A fitted model's guesses for materials that may not exist:

ML-r2SCAN with hybrid band edges run on a-Ti0.9Ba0.1O1.9/4H-SiC (remark: a learned potential made the glass; this method failed a lab check) finished: conduction band discontinuity (barrier for electrons) = -0.35 eV